compound  space group  case  theory  remark  result
amorphous Hf₂₁.₅La₁₁.₇Sc₅.₉O₄₃.₈N₁₇  -  -  ML-r2SCAN+rVV10  a learned potential made the glass  ΔE_f -3.2 eV/atom
Sr3Ti on amorphous HfSiO4  -  -  ML-r2SCAN meta-GGA  a learned potential made the glass; this method failed a lab check  eWF 3.6 eV
LiSr4Mo2N7  P2/c  -  ML-r2SCAN meta-GGA  -  estimated VBM–CBM gap 2.3 eV
Mg₅Ta₄SO₁₃F₂  P2₁  -  ML-r2SCAN+rVV10  -  effective hole mass 7 m₀
rubidium gallium aluminum sulfide (Rb₂GaAlS₄)  Fddd  at T = 300 K  ML-r2SCAN+rVV10  -  monoisotopic lattice thermal conductivity 1.1 W/(m·K)
amorphous Hf₃₁.₉Y₂.₅Si₁.₄O₅₁.₃N₁₂.₈  -  -  ML-r2SCAN+rVV10  a learned potential made the glass  ΔE_f -3.3 eV/atom
film of Cmcm YGe₃ (010) on Fm3̄m PtSn₂ (111)  -  -  ML-r2SCAN+rVV10  this method failed a lab check  W_sep 1.7 J/m2
intermetallic GdNi₁₂Al₆ (022̄1) surface  R3̄m  -  an ML model of the study of adsorption in HSE06 (starting from r2SCAN's structures)  -  DFT-HSE06 adsorption energy of atomic hydrogen -0.9 eV
Na2Cd(SeO3)2  R-3m  at 300 K  ML-r2SCAN meta-GGA  -  monoisotopic lattice thermal conductivity 2.1 W/(m·K)
cesium bismuth antimonide (Cs₂BiSb)  P2₁/c  -  ML-r2SCAN meta-GGA  -  κ_L (avg., isotopically pure, 300 K, r2SCAN-BTE) 0.27 W/(m·K)
film of P2₁3 CoSi (111) on Ia3̄ La₂O₃ (110)  -  -  ML-r2SCAN+rVV10  this method failed a lab check  W_sep 1.8 J/m2
hafnium tin oxide (Hf₁₀SnO₂₁)  P1̄  -  ML-r2SCAN meta-GGA  -  G-modulus 84 GPa